# ML estimates for possibly hypothetical materials

ML-r2SCAN run on B₃TiTaO₉ in P2₁ finished: compression modulus = 129 GPa
ML-r2SCAN+rVV10 with HSE06 band edges run on I4/mmm Ba2SnO4(001) on R-3m RbLaO2(10-14) finished: valence band offset ΔEv (positive if lower in RbLaO₂) = -0.33 eV
ML-r2SCAN+U run on Li₄Mn₃O₈ in R32 (remark: without LO-TO splitting) finished: highest Γ-point phonon frequency = 697 cm⁻¹
ML-r2SCAN+rVV10 run on MgRu₂Te₅ in P2₁ finished: predicted energy gap = 0.51 eV
ML-r2SCAN run on CdTe₂ in I4/mcm finished: electronic contribution to the dielectric constant from r2SCAN = 13.2
an ML model of a dielectric-dependent hybrid with spin–orbit coupling run on PbTiO3/Ba0.5Sr0.5ZrO3 on Sr0.5Pb0.5TiO3(001) (remark: this method failed a lab check) finished: conduction band offset ΔEc (positive if lower in PbTiO₃) = 1.67 eV
ML-r2SCAN+rVV10 run on rhombohedral KYS₂ (101̄4) deposited on cubic ZnGa₂O₄ (100) (remark: this method failed a lab check) finished: work of separation = 1.45 J/m2
ML-r2SCAN+U run on SnSb2O6 in Pmc21, (012) surface, from the bulk band edges finished: ionization energy = 6.48 eV
ML-r2SCAN with HSE06 band edges run on Ga₄SiO₈ in C2/m, antisite gallium on the silicon sublattice (remark: further charges may be stable) finished: (0/-1) acceptor level above the valence band = 1.25 eV
ML-r2SCAN+rVV10 with HSE06 band edges run on R-3m PdCoO2(0001) on Fm-3m BaSe(100) (remark: this method failed a lab check) finished: electron Schottky barrier = 0.43 eV
ML-HSE06 with spin–orbit coupling run on GaAs0.0625P0.3125Sb0.625/GaP on GaAs(001) (remark: this method failed a lab check) finished: conduction band offset ΔEc (positive if lower in GaAs₀.₀₆₂₅P₀.₃₁₂₅Sb₀.₆₂₅) = -0.21 eV
ML-r2SCAN+rVV10 run on RuAl (110) on a Nb-terminated Nb₂AlC (0001) substrate (remark: this method failed a lab check) finished: work of separation = 5.19 J/m2
ML-r2SCAN+rVV10 run on W (110) on a MoC (101̄0) substrate (remark: this method failed a lab check) finished: work of separation = 6.05 J/m2
ML-HSE06 run on CaFeScO4 in P4122 finished: predicted energy gap = 3.86 eV
ML-r2SCAN run on Ta₃Zr electrode on amorphous ZrO₂, with 2 interfacial O atoms per nm² (remark: a learned potential made the glass; this method failed a lab check) finished: effective work function = 3.78 eV
ML-HSE06 run on Cs₆K₂NaSb₃ in Pbcn finished: predicted energy gap = 1.24 eV
ML-r2SCAN run on Co₃Ag electrode on amorphous Al₂O₃, with 4.5 interfacial O atoms per nm² (remark: a learned potential made the glass; this method failed a lab check) finished: effective work function = 5.19 eV
ML-r2SCAN run on Tm2Si3S7 in C2/m finished: G = 18.5 GPa
ML-r2SCAN run on (112) URh₂B₂C surface in I4/mmm finished: work function φ = 4.06 eV
ML-r2SCAN run on CaO2 in I41/acd, (110) surface finished: ionization energy = 4.58 eV
ML-r2SCAN run on Ni5(VO4)4 in P-1 finished: G = 56 GPa
ML-r2SCAN+rVV10 run on Rb3Tl13As10 in R3m finished: G = 14.7 GPa
ML-r2SCAN run on (001) AgLu(SO₄)₂ surface in C2/m finished: E_surf = 0.35 J/m2
an ML model of a learned potential run on Si₀.₀₉Se₀.₉₁ glass finished: mass density = 3.81 g/cm^3
ML-HSE06 run on Ca₂MgMn₃B₆O₁₈ in Cc finished: electronic contribution to the dielectric constant = 4.16
ML-r2SCAN run on Si₀.₆₈La₀.₃₂O₁.₈₄ glass (remark: a learned potential made the glass) finished: formation energy E_f = -3.19 eV/atom
ML-HSE06 with spin–orbit coupling run on InAs/Zn0.9375Mg0.0625Se0.1875Te0.8125 on In0.625Ga0.375Sb(001) (remark: this method failed a lab check) finished: valence band offset ΔEv (positive if lower in Zn₀.₉₃₇₅Mg₀.₀₆₂₅Se₀.₁₈₇₅Te₀.₈₁₂₅) = 0.20 eV
ML-r2SCAN+rVV10 with HSE06 band edges run on NiAl (110) on a LiYF₄ (101) substrate finished: electron Schottky barrier = 3.80 eV
ML-r2SCAN run on AlFeSbAsO6 in P-1 (remark: without LO-TO splitting) finished: highest Γ-point phonon frequency = 858 cm⁻¹
ML-r2SCAN with HSE06 band edges run on K2Mg(H2P2O7)2·2H2O in P-1, interstitial H, in the growth that favours it most (remark: further charges may be stable) finished: defect formation energy E^f for a mid-gap Fermi level = 1.37 eV
ML-r2SCAN run on RbKRe₂O₈ in C2/m finished: mh* = 8.8 m_0
ML-GW (G0W0@r2SCAN) run on Sc₃AlC₃ in Pnma finished: predicted energy gap = 0.95 eV